Estimates, from a fitted model

# ML-estimated heat of formation [eV/atom]; ML-estimated shear modulus [GPa]; ML-estimated Debye temperature [K]
W₃ReY₆NaO₂₂ -3.03 55 402
LiZn1.07Sn0.93O4 -1.92 55 457
GdNaRb₂I₆ -1.64 6.2 116
Tb₅Sb₃ -1.14 38 225
PtNi₂Eu₆S₄F₉ -2.96 35 275
IEu₃O₄ [Cmcm, no. 63] -3.14 40 278
LuBr₃ (lutetium bromide) -2.12 9 136
Co₅P₄ -0.54 100 511
Pd₉Ga₂ -0.38 54 289
Rb4PbS4 -1.08 7.3 149
Nd0.6Gd0.4CoO2.985 -2.59 90 473
Ca₀.₅Cd₀.₅F₂ -3.32 34 377
Cl₂O (dichlorine monoxide) [R3̄m, no. 166] 0.03 5.5 162
Sr₂MoO₅ -2.81 39 367
CaBeF₄ (calcium fluoroberyllate) -3.94 27 434
Mn₅SiGe₃ -0.24 75 440